Predictions of a model fitted to DFT for known or invented materials (not simulated directly).

compound	functional	remark	work of separation [J/m²]
P-3m1 TiSe2(0001)/P21/m ZrSe3(001) junction	ML-r2SCAN+rVV10	this method failed a lab check	0.29
Pm-3m TaIr3(110)/I4/mcm Hf2Si(001) junction	ML-r2SCAN+rVV10	this method failed a lab check	6.00
Fd-3m Gd2Ti2O7(110)/I-42d CuInSe2(110) junction	ML-r2SCAN+rVV10	this method failed a lab check	0.58
P-3m1 La2O3(01-11) on Pnma SrTa2O6(100)	ML-r2SCAN+rVV10	this method failed a lab check	1.34